Surrogate-model predictions

Task: estimate the surrogate r²SCAN+rVV10 result for tetragonal MoSi2(001) covered by monoclinic TaSb2(001).
Answer: interfacial work of separation 3 J m⁻²

Task: estimate the surrogate r²SCAN+rVV10 result for cubic Fe4N(111) covered by WC-type MoP(10-10).
Answer: interfacial work of separation 4.5 J m⁻²

Task: estimate the surrogate r²SCAN+rVV10 result for monoclinic Lu2WO6(001) covered by cubic LaNi2(110) (remark: this method failed a lab check: work of separation).
Answer: interfacial work of separation 2.4 J m⁻²

Q: What does surrogate r²SCAN+rVV10 give for ZrC(001) with a Ni(001) overlayer (remark: this method has passed no lab check, and failed one on pairs that react)?
A: The interfacial work of separation is 3.3 J m⁻².

Task: estimate the surrogate r²SCAN+rVV10 result for cubic HfRu(100) covered by hexagonal Pd2Si(10-10).
Answer: interfacial work of separation 4.5 J m⁻²

Task: estimate the surrogate r²SCAN+rVV10 result for η′-Cu6Sn5(110) covered by cubic LaMg(100).
Answer: interfacial work of separation 2.4 J m⁻²

Task: estimate the surrogate r²SCAN+rVV10 result for trigonal CaMg2N2(0001) covered by monoclinic TaAs2(20-1) (remark: this method failed a lab check: work of separation).
Answer: interfacial work of separation 1 J m⁻²

Q: What does surrogate r²SCAN+rVV10 give for rhombohedral MgCN2(01-12) covered by monoclinic ScNbO4(010)?
A: The interfacial work of separation is 1 J m⁻².

Q: What does surrogate r²SCAN+rVV10 give for cubic Mo3Ge(100) covered by cubic Mo3Si(111)?
A: The interfacial work of separation is 4.8 J m⁻².

Task: estimate the surrogate r²SCAN+rVV10 result for cubic BaTe(100) covered by cubic Mo3Si(100) (remark: this method failed a lab check: work of separation).
Answer: interfacial work of separation 1.5 J m⁻²

Task: estimate the surrogate r²SCAN+rVV10 result for orthorhombic SiSe2(110) covered by tetragonal Ba3In2O6(001).
Answer: interfacial work of separation 0.2 J m⁻²

Task: estimate the surrogate r²SCAN+rVV10 result for tetragonal Ba3SiO5(001) covered by tetragonal Hf5Te4(110) (remark: this method failed a lab check: work of separation).
Answer: interfacial work of separation 1.3 J m⁻²

Task: estimate the surrogate r²SCAN+rVV10 result for fcc Rh(100) covered by hexagonal MgB2(10-10).
Answer: interfacial work of separation 4.9 J m⁻²

Q: What does surrogate r²SCAN+rVV10 give for trigonal MgO2H2(0001) covered by delafossite PtCoO2(0001) (remark: this method failed a lab check: work of separation)?
A: The interfacial work of separation is 1.1 J m⁻².

Task: estimate the surrogate r²SCAN+rVV10 result for ferroelectric orthorhombic ZrO2(100) covered by cubic MgPd(100) (remark: this method failed a lab check: work of separation).
Answer: interfacial work of separation 1.5 J m⁻²

Q: What does surrogate r²SCAN+rVV10 give for hexagonal NbSi2(0001) covered by tetragonal MnPd(110)?
A: The interfacial work of separation is 3.4 J m⁻².